Estimated by a model fitted to DFT

Within ML-DFT-HSE06, Na on the Hf site neighboring In on the Hf site in monoclinic hafnium(IV) oxide (space group P2₁/c) is found to have a binding energy (positive if they attract) (In_Hf(-1) + Na_Hf(0) → In_Hf–Na_Hf(-1)) of 0.63 eV.
Within ML-estimated DFT-HSE06, an interstitial Na atom neighboring F on the O site in alpha-quartz silicon(IV) oxide (space group P3₂21) is found to have a binding energy (positive if they attract) (F_O(-1) + Na_i(-1) → F_O–Na_i(-2)) of 0.1 eV.
Ca on Ga's site next to Sb on Ga's site in wurtzite GaN (space group P63mc) was studied in ML-predicted DFT-HSE06, where its binding energy (positive if they attract) (Fermi level at the conduction band's bottom) equals 0.93 eV.
Within surrogate DFT-HSE06, N on the Si site neighboring Ag on the Si site in zincblende Si₀.₅Ge₀.₅ (an ordered alloy) (remark: shallow levels aren't counted) is found to have a transition level above valence band (0/-1) of 0.5 eV.
Sr on the Ge site neighboring Sb on the Ge site in rutile germanium(IV) oxide was studied in surrogate DFT-HSE06, where its binding energy (positive if they attract) (Sb_Ge(+1) + Sr_Ge(-2) → Sb_Ge–Sr_Ge(-1)) equals 0.79 eV.
Within estimated DFT-HSE06, vanadium on the Si site neighboring Ag on the Si site in 4H-carborundum is found to have a binding energy (positive if they attract) (between neutral defects) of 1.11 eV.
Within ML-predicted DFT-HSE06, W on the In site neighboring Br on the O site in bixbyite diindium trioxide (space group Ia3̄) is found to have a binding energy (positive if they attract) (Fermi level at the conduction band's bottom) of -0.6 eV.
An interstitial Mn atom neighboring substitutional Ga in germanium was studied in estimated DFT-HSE06 (remark: shallow levels aren't counted), where its transition level above valence band (+1/0) equals 0.55 eV.
Within surrogate DFT-r2SCAN, interstitial Pd (Pdᵢ) diffusion in θ-aluminum(III) oxide (q = +1) is found to have a migration barrier of 0.36 eV.
P on the O site neighboring Cl on the O site in zinc monoxide was studied in ML-predicted DFT-HSE06, where its binding energy (positive if they attract) (Cl_O(+1) + P_O(-1) → Cl_O–P_O(0)) equals 0.46 eV.
Ca on Ti's site next to La on Ti's site in rutile TiO2 (space group P42/mnm) was studied in ML-predicted DFT-HSE06 (remark: shallow levels aren't counted), where its transition level above valence band (0/-1) equals 0.53 eV.
The I–vacancy pair moving on the O sublattice in zircon-type hafnium(IV) silicate (q = +3) was studied in ML-predicted DFT-r2SCAN, where its migration barrier equals 3.38 eV.
Fe on Sn's site next to a vacancy of Sn in α-SnO (space group P4/nmm) was studied in ML-DFT-HSE06, where its binding energy (positive if they attract) (Fe_Sn(+1) + v_Sn(-2) → Fe_Sn–v_Sn(-1)) equals 0.6 eV.
Se on the O site neighboring F on the O site in bixbyite yttrium sesquioxide was studied in surrogate DFT-HSE06, where its binding energy (positive if they attract) (F_O(+1) + Se_O(+3) → F_O–Se_O(+4)) equals -0.55 eV.
An interstitial Na atom neighboring an interstitial Cu atom in elemental silicon was studied in ML-predicted DFT-HSE06, where its binding energy (positive if they attract) (Cu_i(0) + Na_i(+1) → Cu_i–Na_i(+1)) equals 0.18 eV.
P on the Ga site neighboring C on the O site in β-gallium sesquioxide was studied in ML-DFT-HSE06, where its binding energy (positive if they attract) (C_O(-1) + P_Ga(+2) → C_O–P_Ga(+1)) equals 1.8 eV.